These calculated values have been blurred a little, so none is exact.

If you need the transition level above valence band (0/-1) for Mg vacancy in MgO (Fm-3m), approximate PBE0 gives 1.24 eV.
For a N–Cu defect pair (N<sub>O</sub>–Cu<sub>i</sub>) in alpha-aluminium oxide (remark: the host may rearrange around N_O–Cu_i(-2)), the transition level above valence band (0/-2) expected from approximate PBE0 is 8.13 eV.
With exchange and correlation described by approximate HSE06, the transition level above valence band (0/-1) for a vacancy of Be next to a vacancy of O in wurtzite BeO (P63mc) is 5.93 eV.
For the transition level above valence band (0/-1) of a La–vacancy defect pair (La<sub>Zr</sub>–V<sub>O</sub>) in monoclinic zirconium oxide, approximate HSE06 yields about 4.33 eV.
For the transition level above valence band (-1/-2) for a P–vacancy defect pair (P<sub>Si</sub>–V<sub>Ge</sub>) in zincblende SiGe (compositionally ordered alloy) (remark: P_Si–v_Ge(-1) can rearrange into a lower defect; P_Si–v_Ge(-2) can rearrange into a lower defect), the approximate r2SCAN value is about 0.3 eV.
Evaluating the transition level above valence band (-1/-2) for Sn on C's site next to a vacancy of C in C (Fd-3m) with approximate r2SCAN gives 2.8 eV.
